ML-r2SCAN+rVV10 predicts that C2/m Zn₂V₂O₇(110) deposited on C2/m Al₂O₃(100) has an interface dipole (ID) of -0.09 eV.